# Predictions of a model fitted to DFT for materials that may not exist (not first-principles results)

According to ML-r²SCAN+U, LaCe2AlS4F4 in I41/a has a hole effective mass of 22.3 m_e.
At the ML-r²SCAN+rVV10 level, NaCd₂GaSe₄ in I4̄2m shows a hole effective mass of 0.83 m_e.
According to ML-r²SCAN+U, Ba₂Mg₆MnTi₇O₂₂ in Cmm2 has a hole effective mass of 29.3 m_e.
According to ML-r²SCAN, Ba₂CoWO₆ in P2₁/c has a hole effective mass of 6.5 m_e.
According to ML-r²SCAN+rVV10, InSnF₃ in R3̄ has a hole effective mass of 1.22 m_e.
According to ML-r²SCAN+U, Ba3LaNb2Cr2O12 in P21 has a hole effective mass of 3.7 m_e.
At the ML-r²SCAN level, natroxalate (NaCO₂) shows a hole effective mass of 7.3 m_e.
According to ML-r²SCAN+rVV10, (H₃Se)C₂Se₂I₃·5H₂O in P1̄ has a hole effective mass of 2.00 m_e.